ML-DFT (r2SCAN) predicts that CaScIn [P-62m] has a plasma frequency ωp of 0.96 eV.

ML-DFT (r2SCAN) gives LaAl8Fe3Pd3 [Fm-3m] a plasma frequency ωp of 2.25 eV.

ML-DFT (r2SCAN) gives SiB6 [R-3m] a plasma frequency ωp of 3.23 eV.

ML-DFT (r2SCAN) predicts that Ag8RuIn3 [P63mc] has a plasma frequency ωp of 4.00 eV.